ML estimates for real and hypothetical materials (not first-principles results):

## amorphous indium-silicon-arsenic-selenium (29 at.% In, 18 at.% Si, 5 at.% As and 48 at.% Se)
ML-r2SCAN results
remark: a learned potential made the glass
static relative permittivity εr: 17

## amorphous La23.5Hf13.8O62.8
ML-r2SCAN results
remark: a learned potential made the glass
static relative permittivity εr: 23

## amorphous Al50Sn32Zn18 oxide
ML-r2SCAN results
remark: a learned potential made the glass
static relative permittivity εr: 12

## amorphous (Hf0.75Te0.25)O2
ML-r2SCAN results
remark: a learned potential made the glass
static relative permittivity εr: 18

## amorphous As38Te29S25Se8
ML-r2SCAN results
remark: a learned potential made the glass
static relative permittivity εr: 16

## amorphous Si17.9Al12Y5.8B3.1O48.9N12.2
ML-r2SCAN results
remark: a learned potential made the glass
static relative permittivity εr: 8

## amorphous Ga17.6Sn16.5Al2.6O63.3
ML-r2SCAN results
remark: a learned potential made the glass
static relative permittivity εr: 13

## amorphous germanium-antimony-sulfur (40 at.% Ge, 25 at.% Sb and 35 at.% S)
ML-r2SCAN results
remark: a learned potential made the glass
static relative permittivity εr: 24

## amorphous Hf27.1Si9.7Al3.6O20.2N39.3
ML-r2SCAN results
remark: a learned potential made the glass
static relative permittivity εr: 20

## amorphous Sn20.4Ge6.8Zn6.1In2.5O64.2
ML-r2SCAN results
remark: a learned potential made the glass
static relative permittivity εr: 14

## amorphous Ta13Si9.5Y6Nb3.2O68.4
ML-r2SCAN results
remark: a learned potential made the glass
static relative permittivity εr: 13

## amorphous P/Ta-doped TiO2 (15 cation % P and 9 cation % Ta)
ML-r2SCAN results
remark: a learned potential made the glass
static relative permittivity εr: 22

## amorphous (Ti0.71Ge0.25Sn0.04)O2
ML-r2SCAN results
remark: a learned potential made the glass
static relative permittivity εr: 20

## amorphous Hf23.9Mg16.6O50N9.5
ML-r2SCAN results
remark: a learned potential made the glass
static relative permittivity εr: 17

## amorphous Ga13.4Sn12.6In8Zn4.2O61.7
ML-r2SCAN results
remark: a learned potential made the glass
static relative permittivity εr: 14

## amorphous Al12.1W10.8Sn8.9O68.3
ML-r2SCAN results
remark: a learned potential made the glass
static relative permittivity εr: 10

## amorphous La-doped TeO2 (24 cation % La)
ML-r2SCAN results
remark: a learned potential made the glass
static relative permittivity εr: 19

## amorphous Si18.4Ca14.1Al6.7O60.9
ML-r2SCAN results
remark: a learned potential made the glass
static relative permittivity εr: 8

## amorphous germanium-tellurium-selenium (17 at.% Ge, 22 at.% Te and 61 at.% Se)
ML-r2SCAN results
remark: a learned potential made the glass
static relative permittivity εr: 12

## La0.52Zr0.38Ba0.1O1.64 glass
ML-r2SCAN results
remark: a learned potential made the glass
static relative permittivity εr: 23

## amorphous tungsten-tellurium (32 at.% W and 68 at.% Te)
ML-r2SCAN results
remark: a learned potential made the glass
static relative permittivity εr: 19

## amorphous IGZO (In:Ga:Zn = 49:35:16)
ML-r2SCAN results
remark: a learned potential made the glass
static relative permittivity εr: 14

## amorphous Te21Hf15.8O42.3N20.9
ML-r2SCAN results
remark: a learned potential made the glass
static relative permittivity εr: 21

## amorphous Si61N35B4 oxide
ML-r2SCAN results
remark: a learned potential made the glass
static relative permittivity εr: 4.8